Estimates, from a fitted model

compound | ML-estimated forbidden gap [eV]
Ga0.9Cu1.1O2.5 2.6
CoLiSe2 0.62
Na2Eu4Cl8O7 2.1
As4 Se13 Sn7 0.9
BaHCl0.85F0.15 4.6
VI1.92Br0.08 2.9
As1 B1 Ba3 S7 2.6
I3 La2 N1 3.4
Na2Cd3(SnSe4)2 2.0
Ga2 Se5 1.9
K2CuIrBr8 1.4
Cs0.96K0.04CdBr3 4.0
Li1.98Ag0.02O 5.4
K1 Sb1 Te2 0.50
KDy0.8Tb0.2S2 3.7
Rb4Sn(PSe3)4 2.0